We used a machine-learned model to estimate what the named method would give for every value below; these are not calculations or measurements. Some random noise has been added.

The ML-estimated r2SCAN+rVV10 functional places the relaxed work of separation for a film of NiAl(110) on WB(112) (α-MoB structure) with Zr impurities at 2.6e14 cm⁻² at the interface (remark: this method has passed no lab check, and failed one on pairs that react) at about 2.5 J/m².
Here the defect binding energy (pair and separate parts all uncharged, positive means bound) for the nearest-neighbour configuration of H at an interstitial site and substitutional Y on the Zn site in wurtzite ZnO is given by ML-estimated HSE06 as about 0.51 eV.
The neutral complex binding energy obtained with ML-estimated HSE06 for Be on the Sn sublattice and the Ru_i defect on neighbouring sites in SnO2 is about 5.5 eV.
Here the association energy (energy released on pairing, with all species neutral) for a complex of one As atom in place of a host La atom and S at an interstitial site at nearest-neighbour separation in hexagonal La2O3 is given by ML-estimated HSE06 as 4.05 eV.
ML-estimated HSE06 puts the defect binding energy (pair and separate parts all uncharged, positive means bound) for the C interstitial in the first coordination shell of the Ba_Ge substitutional defect in SiGe, ordered as zinc blende (the real alloy is random) at about 1.73 eV.
The entry for SiGe containing the C_i defect and the Ta_i defect as nearest neighbours records the ML-estimated HSE06 neutral-pair binding energy (positive when the pair is more stable than its separate neutral parts) as 1.63 eV.
We consider a pair of adjacent defects in SiO2 (P3221) comprising Sb on the Si sublattice and the C interstitial (remark: all defects neutral), for which the ML-estimated HSE06 pairwise binding energy is 4.3 eV.
The short answer is that the ML-estimated r2SCAN segregation energy (best interface site versus semiconductor bulk, negative values favour pile-up) for an interstitial Cu atom at the junction of La and Si(001) (remark: an idealized interface) is about -1.36 eV.
Within the ML-estimated HSE06 approximation, the pairwise binding energy for a defect pair in monolayer WS2 with one Ti atom adsorbed on the sheet next to In occupying one W site (remark: all defects neutral) takes the value 2.5 eV.
This section concerns the Zn_Si substitutional defect sitting between the Hf3Si2 film and the Si(001) surface (remark: an idealized interface), whose interface segregation energy (lowest-energy interface site minus semiconductor bulk site) in ML-estimated r2SCAN is -1.72 eV.
The defect binding energy (pair and separate parts all uncharged, positive means bound) that ML-estimated HSE06 assigns to a complex of one Pd atom in place of a host Si atom and Pd at an interstitial site at nearest-neighbour separation in SiGe is about 1.8 eV.
ML-estimated r2SCAN | the Os(0001)-on-fluorite-type PbF2(110) interface carrying 13.2 atoms/nm² of N (remark: not checked against measurements) | separation energy per unit area (after relaxation, impurity kept on the side that minimizes the energy) | 0.2 J/m2
The table lists the ML-estimated HSE06 pairwise binding energy for a single N atom replacing O and Sb substituting for O side by side in rutile TiO2 (remark: all defects neutral) as 1.1 eV.
